# Machine-learning estimates for materials that may not exist

## a-Si0.74Ba0.26O0.944N0.531
ML-r²SCAN with HSE06's shift results
remark: a learned potential made the glass; this method failed a lab check
estimated Tauc gap: 4.90 eV